Values estimated by a neural network (not calculations)

- BaTiSn4Ge2O14 (No. 15): ML-r2SCAN meta-GGA m_e* 0.52 m₀
- K2S (Pc): ML-r2SCAN+rVV10 m_e* 0.37 m₀
- SrAgSeCl (R-3m): ML-r2SCAN+rVV10 m_e* 0.31 m₀
- RbTa(VO4)2 (C2/m): ML-r2SCAN meta-GGA m_e* 1.30 m₀
- Ba4RhSbO8 (No. 194): ML-r2SCAN meta-GGA m_e* 1.35 m₀
- K2Mo2O7 (potassium molybdenum oxide) (No. 198): ML-r2SCAN meta-GGA m_e* 16.5 m₀
- K4Mg2Al2Zn6O13 (Cmce): ML-r2SCAN meta-GGA m_e* 0.40 m₀
- Ba5Sr4ReO12 (barium strontium rhenium oxide) (No. 36): ML-r2SCAN meta-GGA m_e* 5.3 m₀
- Ba5(BO3)3Cl (No. 20): ML-r2SCAN meta-GGA m_e* 0.67 m₀
- Cs2TlFe3F12 (cesium thallium iron fluoride) (No. 12): ML-r2SCAN+U m_e* 12.7 m₀
- NaGd2SbO6 (No. 12): ML-r2SCAN meta-GGA m_e* 0.55 m₀
- Pb3Sb2O9 (P63/m): ML-r2SCAN+rVV10 m_e* 0.85 m₀